Estimated by a model fitted to DFT

When α-Pt2Si(112) on a monoclinic MoO2(10-1) substrate is calculated with ML-r2SCAN+rVV10, the work of separation is 1.1 J/m².